Approximate values: calculated results with some random noise added.

For palladium hopping between interstitial positions in zircon-type HfSiO4 (net charge 0), we find the approximate r2SCAN three-dimensional diffusion barrier (upper limit) to be 2.2 eV.
The approximate HSE06 value of the interface segregation energy E_seg with respect to bulk Si for Te in place of Ge or Si at the interface of Si0.75Ge0.25 on Si(001) (1.69×10¹⁴ per cm²) (remark: the alloy is an ordered stand-in) is -0.1 eV.
For a vacancy–boron defect pair (VSi–BSi) in zinc blende Si0.5Ge0.5 (an ordered alloy) (remark: B_Si–v_Si can rearrange into a lower defect), we find the approximate HSE06 E_c − ε(0/−1) to be about 1.22 eV.
For the relative energy of the most stable configuration found at 5.68 Å separation (q = 0, closest pair set to zero) of a phosphorus–gallium defect pair (PGe–GaGe) in Ge, approximate r2SCAN yields about 0.4 eV.
Density functional theory with approximate r2SCAN puts the binding energy E_b (positive means attraction) for Ag(Zn)⁰ + Si(Zn)⁺² ⇌ (Ag(Zn)-Si(Zn))⁺² for Ag on Zn's site next to Si on Zn's site in wurtzite ZnO (P63mc) at about 0.59 eV.
Applied to Pt3Zn on GaN(000-1) (remark: this method failed its lab check), approximate r2SCAN with HSE06 band edges gives the p-type barrier height as 1.6 eV.
For interfacial O_i in Si0.75Ge0.25/Si(110) (1.19×10¹⁴ per cm²) (remark: the alloy is an ordered stand-in), the change in the band offsets of Si0.75Ge0.25 relative to Si at the approximate HSE06 level of theory is about 0.0 eV.
Note on H in Mo at 600 K: segregation energy at the most favorable site with approximate r2SCAN is about -0.98 eV.
The predicted ΔE_m for migration in the (0 0 1) plane for V(O)-mediated S(O) diffusion in hexagonal La2O3 (net charge 0) (remark: At the highest saddle the closed shell isn't the lowest electronic state; In r2SCAN a state with 2 unpaired electrons is lower at the lowest form or the saddle, and no path was calculated in it), using approximate r2SCAN, is 3.15 eV.
Note that the approximate dielectric-dependent hybrid+SOC valence band offset E_v(NaNbO3) − E_v(K0.5Ag0.5TaO3) for the interface of NaNbO3 with K0.5Ag0.5TaO3, pseudomorphic on SrTiO3(001) is -0.41 eV.
Property: solute-vacancy binding energy (positive = attractive); system: W migration by the vacancy mechanism in Cu (Fm-3m, fcc, on Cu's site, paired with a vacancy of Cu); approximate r2SCAN value: about 0.03 eV.
Our approximate r2SCAN with HSE06 band edges estimate of the n-type barrier height for Ge(001) covered by VB (remark: this method failed its lab check) is 0.22 eV.
With the approximate HSE06 functional, the migration barrier for 3D percolation for boron hopping between interstitial positions in AlAs (singly negative) works out to about 0.17 eV.
The value we adopt for the approximate r2SCAN energy on the substitutional site in the fourth atomic layer of Ge relative to the main interface site of S substituting for Ge at the interface between GaAs and the Ge(110) substrate (1.46×10¹⁴ per cm²) (remark: another sort of site lies lower) is 0.6 eV.
